Throughout this document, values are a machine-learned model's estimates of what the named functional would produce, not calculations or measurements. Some random noise has been added.

Using ML-estimated HSE06, we find that the neutral-state binding energy for a single N interstitial immediately neighbouring W substituting for B in bulk hexagonal BN is 2.4 eV.
Note that the ML-estimated HSE06 pair binding energy for Sn occupying one Mg site and the N_i defect on neighbouring sites in MgO (remark: all defects neutral) is 4.6 eV.
For a single Sb atom replacing O paired with Ba on the Al sublattice at nearest-neighbour distance in Al2O3 (R-3c) (remark: all defects neutral), the defect-pair binding energy expected from ML-estimated HSE06 is 2.0 eV.
The ML-estimated HSE06 pairing energy (isolated neutral defects minus neutral pair, positive if bound) for the 1NN complex of C occupying one W site with a vacant W site in bulk 2H-WS2 is 0.6 eV.
At the ML-estimated HSE06 level, the association energy (energy released on pairing, with all species neutral) for Bi at a site normally held by Zn with the Mo interstitial as its nearest neighbour in wurtzite ZnO is 0.8 eV.
ML-estimated HSE06 binding energy for the Zn_W substitutional defect as a nearest neighbour of substitutional Ag on the W site in bulk 2H-WSe2 (remark: all defects neutral): 0.7 eV.
Property: binding energy (energy released when two neutral defects form a neutral pair); system: a complex of one Mo atom in an interstitial position and the Ni-on-Zn substitution at nearest-neighbour separation in ZnSe; ML-estimated HSE06 value: 2.8 eV.
The ML-estimated HSE06 number for the binding energy (separated minus paired, all defects neutral) of one Ti atom in an interstitial position directly beside an interstitial Ti atom in ZnTe (F-43m) is 1.0 eV.
We consider the Sr vacancy with a single Sc atom replacing Ti as its nearest neighbour in tetragonal SrTiO3 (remark: all defects neutral), for which the ML-estimated HSE06 pairwise binding energy is about -0.2 eV.
For the neutral-pair binding energy of one Si atom in place of a host Sc atom immediately neighbouring Co substituting for Sc in bixbyite Sc2O3, ML-estimated HSE06 yields 0.6 eV.
ML-estimated HSE06 neutral complex binding energy for substitutional Nb on the Si site and Pt substituting for Si on neighbouring sites in hafnon, HfSiO4: 5.4 eV.
Based on ML-estimated HSE06, the pairwise binding energy for a single Al interstitial and the Sb-on-O substitution in adjacent positions in the Si2N2O lattice (remark: all defects neutral) is estimated at 4.3 eV.
The association energy (energy released on pairing, with all species neutral) obtained with ML-estimated HSE06 for substitutional Ta on the Ga site paired with a single Sb vacancy at nearest-neighbour distance in GaSb is 1.93 eV.
In the case of zinc-blende ZnS containing one Co atom in an interstitial position and the Zn vacancy as nearest neighbours, the neutral binding energy (referenced to the two isolated neutral defects, positive if pairing is favoured) from ML-estimated HSE06 is 5.5 eV.
Q: What is the ML-estimated HSE06 pair binding strength (energy by which the neutral pair lies below its separate neutral constituents) for the nearest-neighbour pair of an interstitial O atom and Te occupying one O site in cuprite Cu2O? A: -0.4 eV.
For an interstitial Na atom and interstitial vanadium in adjacent positions in the bixbyite In2O3 lattice, the ML-estimated HSE06 neutral-pair binding energy is -0.05 eV.
What does ML-estimated HSE06 give for the pair stabilization energy (energy saved by combining two neutral defects into a neutral complex) of an added Al atom on top of the layer adjacent to one Sb atom in place of a host Se atom in monolayer WSe2? 2.1 eV.
